Surrogate-model predictions

formula & functional & remark & result \\
\hline
RuO2(100) deposited on Ir2Si(010) & estimated r2SCAN+rVV10 & - & ideal work of separation (W_sep) 2.76 J m-2 \\
HfSiS(001) deposited on ScNi2(100) & estimated r2SCAN+rVV10 & - & ideal work of separation (W_sep) 2.1 J m-2 \\
Al(110) deposited on PdTe(10-11) & estimated r2SCAN+rVV10 & - & ideal work of separation (W_sep) 2.31 J m-2 \\
YAg(100) deposited on HoS(100) & estimated r2SCAN+rVV10 & - & ideal work of separation (W_sep) 1.54 J m-2 \\
Ce(111) on TiO2-ended BaTiO3(001) (cubic perovskite structure) & estimated r2SCAN+rVV10 & this method failed a lab check: a work of adhesion's change between two substrates & separation work 2.92 J m-2 \\
Pt2Ge3(100) deposited on BaPdS2(110) & estimated r2SCAN+rVV10 & this method failed a lab check: work of separation & ideal work of separation (W_sep) 1.13 J m-2 \\
Be(10-10) deposited on Nb3Se4(10-10) & estimated r2SCAN+rVV10 & - & ideal work of separation (W_sep) 1.79 J m-2 \\
V2GaC(0001) deposited on PbSb2O6(11-20) & estimated r2SCAN+rVV10 & this method failed a lab check: work of separation & ideal work of separation (W_sep) 4.4 J m-2 \\
HgCdO2(11-1) deposited on cubic C(111) & estimated r2SCAN+rVV10 & - & ideal work of separation (W_sep) 2.11 J m-2 \\
Bi2OS2(001) deposited on Te2SO7(010) & estimated r2SCAN+rVV10 & - & ideal work of separation (W_sep) 0.16 J m-2 \\
cubic GaN(111)A deposited on NaRhO2(0001) & estimated r2SCAN+rVV10 & - & ideal work of separation (W_sep) 1.18 J m-2 \\
Dy(10-11) deposited on Y3TaO7(110) & estimated r2SCAN+rVV10 & this method failed a lab check: work of separation & ideal work of separation (W_sep) 2.13 J m-2 \\
P42/nmc HfO2(100) on R-3m RbDyS2(10-14) & estimated r2SCAN+rVV10 & - & ideal work of separation (W_sep) 1.01 J m-2 \\
P63/mmc TlInS2(10-10) on Fd-3m MgSc2S4(100) & estimated r2SCAN+rVV10 & - & ideal work of separation (W_sep) 0.63 J m-2 \\
V(110) on top of rock salt-structured TaN(001) & estimated r2SCAN+rVV10 & this method has passed no lab check, and failed one on pairs that react & separation work 3.94 J m-2 \\
Pnma ZrGe(110) on R-3m KErTe2(10-14) & estimated r2SCAN+rVV10 & this method failed a lab check: work of separation & ideal work of separation (W_sep) 0.85 J m-2 \\
Zr5Si3(10-10) deposited on Tm2O2S(0001) & estimated r2SCAN+rVV10 & this method failed a lab check: work of separation & ideal work of separation (W_sep) 2.41 J m-2 \\
TlF(100) deposited on Bi2O3(010) & estimated r2SCAN+rVV10 & - & ideal work of separation (W_sep) 0.23 J m-2 \\
MgAl2O4(110) deposited on SrF2(110) & estimated r2SCAN+rVV10 & - & ideal work of separation (W_sep) 1.09 J m-2 \\
Hf(10-10) deposited on AuZn(110) & estimated r2SCAN+rVV10 & - & ideal work of separation (W_sep) 3.47 J m-2 \\
YPt2(111) deposited on Pd3Sn(111) & estimated r2SCAN+rVV10 & - & ideal work of separation (W_sep) 3.31 J m-2 \\
Nb(110) deposited on LiGa(111) & estimated r2SCAN+rVV10 & - & ideal work of separation (W_sep) 2.14 J m-2 \\
P63/mmc WSe2(0001) on Pnma BaSi2O5(100) & estimated r2SCAN+rVV10 & - & ideal work of separation (W_sep) 0.26 J m-2 \\
ZrRu(110) deposited on CsF(100) & estimated r2SCAN+rVV10 & this method failed a lab check: work of separation & ideal work of separation (W_sep) 0.8 J m-2 \\
ZrN(100) deposited on Nb21S8(100) & estimated r2SCAN+rVV10 & - & ideal work of separation (W_sep) 2.98 J m-2 \\
CaAg(001) deposited on monoclinic MoO2(100) & estimated r2SCAN+rVV10 & - & ideal work of separation (W_sep) 1.76 J m-2 \\
Ni3B(010) deposited on BeO(10-10) & estimated r2SCAN+rVV10 & this method failed a lab check: work of separation & ideal work of separation (W_sep) 1.95 J m-2 \\
P-62m Pd2Si(11-21) on R-3m Sr3P2O8(0001) & estimated r2SCAN+rVV10 & this method failed a lab check: work of separation & ideal work of separation (W_sep) 0.74 J m-2 \\
PtCoO2(0001) deposited on SmRh(111) & estimated r2SCAN+rVV10 & - & ideal work of separation (W_sep) 5.05 J m-2 \\
bcc W(100) deposited on TbTe(100) & estimated r2SCAN+rVV10 & - & ideal work of separation (W_sep) 2.66 J m-2 \\
Sb2Te(0001) deposited on ZrSi2(010) & estimated r2SCAN+rVV10 & - & ideal work of separation (W_sep) 1.59 J m-2 \\
ZnAl2S4(110) deposited on Cs2PtCl6(110) & estimated r2SCAN+rVV10 & - & ideal work of separation (W_sep) 0.29 J m-2 \\